# Neural-network predictions for known or invented materials

At the ML-r2SCAN level, ScZn3In2 (C2/m) shows a plasma frequency ω_p of 4.3 eV.

According to ML-r2SCAN with hybrid band edges, amorphous B2O3 on InGaAs2 (remark: a learned potential made the glass; this method failed a lab check) has a ΔE_c (B2O3 relative to InGaAs2) of 5.1 eV.

According to ML-r2SCAN, CrB on ZnTe(110) has an energy per unit interface area of 2.3 J/m².

According to ML-r2SCAN+rVV10, amorphous germanium-phosphorus-tellurium (32 at.% Ge, 26 at.% P and 42 at.% Te) (remark: a learned potential made the glass) has a modulus of elasticity in tension of 29 GPa.